Estimates for ideal, clean interfaces

compound	theory	remark	result
orthorhombic Y3Ge4 (001) on a hexagonal CrSb (10-10) substrate	surrogate r²SCAN+rVV10	-	ideal work of separation (W_sep) 1.63 J/m^2
Al(001) on ZrSiO4(101) (zircon structure)	surrogate r²SCAN+rVV10	this method failed a lab check: a work of adhesion's change between two substrates	separation work 1.39 J/m^2
cubic YMg (100) on a matlockite-type BaHCl (001) substrate	surrogate r²SCAN+rVV10	this method failed a lab check: work of separation	ideal work of separation (W_sep) 0.52 J/m^2
tetragonal TiAl (001) on a hexagonal Mo2GaC (10-10) substrate	surrogate r²SCAN+rVV10	-	ideal work of separation (W_sep) 3.82 J/m^2
orthorhombic Ni2Si (101) on a tetragonal NiF2 (110) substrate	surrogate r²SCAN+rVV10	this method failed a lab check: work of separation	ideal work of separation (W_sep) 1.06 J/m^2
P63/mmc NiAs(10-11) on F-43m GaSb(110)	surrogate r²SCAN+rVV10	this method failed a lab check: work of separation	ideal work of separation (W_sep) 1.25 J/m^2
R-3m Sb(0001) on Ibam SiSe2(100)	surrogate r²SCAN+rVV10	this method failed a lab check: work of separation	ideal work of separation (W_sep) 0.18 J/m^2
Pm-3m BaNbO3(100) on Pm-3m ScPd3(100)	surrogate r²SCAN+rVV10	-	ideal work of separation (W_sep) 2.5 J/m^2
Pm-3m Ni3Si(110) on Pnma LaBO3(101)	surrogate r²SCAN+rVV10	this method failed a lab check: work of separation	ideal work of separation (W_sep) 1.53 J/m^2
cubic FeNi3 (111) on a tetragonal MgSiAs2 (001) substrate	surrogate r²SCAN+rVV10	this method failed a lab check: work of separation	ideal work of separation (W_sep) 2.58 J/m^2
Pm-3m HoMg(110) on Pm-3m LaPd3(111)	surrogate r²SCAN+rVV10	-	ideal work of separation (W_sep) 2.54 J/m^2
tetragonal SnO (001) on a hexagonal CaP (10-10) substrate	surrogate r²SCAN+rVV10	-	ideal work of separation (W_sep) 0.58 J/m^2
trigonal Co2AlSi2 (01-11) on an orthorhombic CoGe2 (111) substrate	surrogate r²SCAN+rVV10	-	ideal work of separation (W_sep) 2.98 J/m^2
orthorhombic HfSi2 (010) on an orthorhombic NiGe (001) substrate	surrogate r²SCAN+rVV10	-	ideal work of separation (W_sep) 2.98 J/m^2
Ce (111) deposited on NbSi2 (11−21) (C40 type)	surrogate r²SCAN+rVV10	this method has passed no lab check, and failed one on pairs that react	separation work 3.12 J/m^2
Pmc21 AlInN2(010) [wurtzite (10-10)] on P21/c LaVO4(010)	surrogate r²SCAN+rVV10	-	ideal work of separation (W_sep) 0.95 J/m^2
tetragonal CuAu (101) on a cubic Li2AgSb (110) substrate	surrogate r²SCAN+rVV10	this method failed a lab check: work of separation	ideal work of separation (W_sep) 1.73 J/m^2
Pm-3n V3Si(110) on Cmc21 BaZnF4(010)	surrogate r²SCAN+rVV10	this method failed a lab check: work of separation	ideal work of separation (W_sep) 0.98 J/m^2
Im-3m Cs(110) on Fd-3m Bi2Ir2O7(110)	surrogate r²SCAN+rVV10	-	ideal work of separation (W_sep) 1.37 J/m^2
P42/mnm GeO2(101) on Pnma GeS(100)	surrogate r²SCAN+rVV10	-	ideal work of separation (W_sep) 0.35 J/m^2
Ce (111) deposited on TiSi2 (001) (C49 structure)	surrogate r²SCAN+rVV10	this method has passed no lab check, and failed one on pairs that react	separation work 2.73 J/m^2
cubic CoSi2 (110) on a cubic CdSe (110) substrate	surrogate r²SCAN+rVV10	this method failed a lab check: work of separation	ideal work of separation (W_sep) 1.02 J/m^2
cubic ZnGa2O4 (100) on a cubic CsCl (100) substrate	surrogate r²SCAN+rVV10	-	ideal work of separation (W_sep) 0.99 J/m^2
cubic YB12 (111) on a bct In (101) substrate	surrogate r²SCAN+rVV10	-	ideal work of separation (W_sep) 1.61 J/m^2
R-3m B13C2(01-12) on P63/mmc TaS2(0001)	surrogate r²SCAN+rVV10	-	ideal work of separation (W_sep) 1.89 J/m^2
tetragonal Ga2AsP (100) [zincblende (110)] on a cubic RbAu (110) substrate	surrogate r²SCAN+rVV10	-	ideal work of separation (W_sep) 0.79 J/m^2
rhombohedral RbLuSe2 (10-14) on a rhombohedral CaCO3 (10-11) substrate	surrogate r²SCAN+rVV10	-	ideal work of separation (W_sep) 0.64 J/m^2
Fm-3m Cu(110) on P-3m1 PdTe2(0001)	surrogate r²SCAN+rVV10	-	ideal work of separation (W_sep) 1.91 J/m^2
Fm-3m TbTe(100) on Im-3m Ra(110)	surrogate r²SCAN+rVV10	-	ideal work of separation (W_sep) 0.82 J/m^2
rutile-type IrO2 (110) on a FeB-type TiB (210) substrate	surrogate r²SCAN+rVV10	-	ideal work of separation (W_sep) 4.72 J/m^2
Os (0001) deposited on Sc-terminated ScB2 (11−21) (aluminium diboride type)	surrogate r²SCAN+rVV10	this method has passed no lab check, and failed one on pairs that react	separation work 3.08 J/m^2
face-centered cubic Al (110) on a cubic ZrRh3 (111) substrate	surrogate r²SCAN+rVV10	-	ideal work of separation (W_sep) 4.12 J/m^2